{"compound": "Ta3Te4Se2", "space_group": "Pmmn", "method": "ML-DFT (r2SCAN)", "lowest plasmon [eV]": 19.6}
{"compound": "ScFe3Al4", "space_group": "I4/mmm", "method": "ML-DFT-PBEsol", "magnetisation [T]": 0.071}